Neural-network predictions for real and hypothetical materials (not simulated directly)

Calculations on In0.1875Al0.8125Sb/InAs (substrate: AlSb(001)) with ML-HSE06+SOC (remark: this method failed a lab check) yield a hole barrier from the first layer into the second of 0.24 eV.
With ML-r²SCAN, we obtain for GaCaON in Pca21 (remark: without LO-TO splitting) a highest zone-center phonon of 722 cm⁻¹.
With ML-r2SCAN+rVV10, we obtain for a-TeO2–HfO2 (58 mol% TeO2, 42 mol% HfO2) (remark: a learned potential made the glass) a Young's modulus of 65 GPa.
With ML-r²SCAN, we obtain for Se2OsB2 in Pnnm a formation energy of -0.06 eV per atom.
Calculations on ZnFeMn (111) in I4mm with ML-r²SCAN yield a work function of 4.01 eV.
With ML-r²SCAN, we obtain for Sc2HfAl9 in R-3m an estimated band gap of 0.00 eV.
With ML-r2SCAN+rVV10 with HSE06 band edges, we obtain for KMgF3(100)/SnSe(010) [Cmcm] a valence offset (film less substrate) of -4.91 eV.
With ML-r2SCAN with HSE06 band edges, we obtain for a Mg-on-S substitution (MgS) in Li3BS3 in Pnma (remark: further charges may be stable) a transition level above valence band (0/-1) of 3.59 eV.